Machine-learning estimates, not calculations

[estimated HSE06] HfZrO4 (space group Pc), Zn substituting for Hf in the first coordination shell of P substituting for Hf, an ordered alloy: binding energy (positive if they attract) (P_Hf(+1) + Zn_Hf(+2) → P_Hf–Zn_Hf(+3)) = 0.72 eV
[estimated r2SCAN] Si2N2O (space group Cmc21), 0 state of interstitially diffusing W, orthorhombic: energy barrier for diffusion (excluding formation) = 1.01 eV
[estimated HSE06] c-BN, nearest-neighbor pair of a nickel interstitial and bromine on the nitrogen site: neutral-state association energy = 2.44 eV
[estimated r2SCAN] GaN (space group P63mc), migration of interstitial Ni, wurtzite, charge +1: rate-limiting migration barrier = 0.79 eV